V10H14Cl2CoN2O2 in P-1 / ML-r²SCAN+rVV10 / elastic constant (C13) 41 GPa
Mg3Cu8Sn in R3m / ML-DFT-r2SCAN / elastic constant (C13) 68 GPa
SrCuAsP2Au3 in P4/mmm / ML-DFT-r2SCAN / elastic constant (C13) 77 GPa
Au3Sn5 in I4/mcm / ML-DFT-r2SCAN / elastic constant (C13) 61 GPa
ScBi3As4O15 in R3 / ML-DFT-r2SCAN / elastic constant (C13) 35 GPa
FeBSe3 in Pmn2_1 / ML-r²SCAN+rVV10 / elastic constant (C13) 13 GPa
Ba2FeAu in Pmc2_1 / ML-DFT-r2SCAN / elastic constant (C13) 17 GPa
CsAg3S2 in C2/m / ML-DFT-r2SCAN / elastic constant (C13) 25 GPa
ZnCa3B4O10 in P1 / ML-r²SCAN+U / elastic constant (C13) 65 GPa
CsYTiO4 in Pbcm / ML-DFT-r2SCAN / elastic constant (C13) 44 GPa
Ba7Sr8MgTe16 in C2 / ML-r²SCAN+rVV10 / elastic constant (C13) 23 GPa
YLuAs2S8 in P21/c / ML-r²SCAN+rVV10 / elastic constant (C13) 18 GPa